Output of a DFT surrogate for materials that may not exist (not calculations)

ML-DD-RSH-CAM gives Ga substituting for Zn in ZnO (P63mc) (remark: further charges may be stable) an E_c − ε(+/0) of 0.28 eV.

ML-DFT-r2SCAN predicts that Ru8SiAs2 (I4/m) has an interband part of Im ε(ω) at a photon energy of 1 eV of 52.0.

ML-PBEsol+U gives Er2Ru2S7 (Fd-3m) a band strength A of the most intense IR absorption of 2311 km/mol.

ML-r²SCAN+U shifted to the HSE06 gap gives Ba3Mn2PuO9 (C2/m) a birefringence in the long-wavelength limit of 0.207.